Ba$_2$Pd$_3$O$_8$ in R-3m, No. 166 by ML-DFT (r2SCAN) => predicted band gap E$_g$ 0.7 eV
NbSbF10 in P-1, O on Sb's site by an ML model of the study of a defect (r2SCAN+rVV10, against HSE06's band edges) (remark: further charges may be stable) => defect formation enthalpy at mid-gap E$_F$ under the growth conditions most favourable to the defect 5.1 eV
amorphous La49Si47Ti4 oxynitride with 33% N by ML-DFT (r2SCAN) (remark: a learned potential made the glass) => ΔE$_f$ -2.7 eV atom⁻¹
Cs$_4$NbO$_4$ in I-4, No. 82, (110) surface by ML-DFT (r2SCAN) => ionization potential (IP) 1.7 eV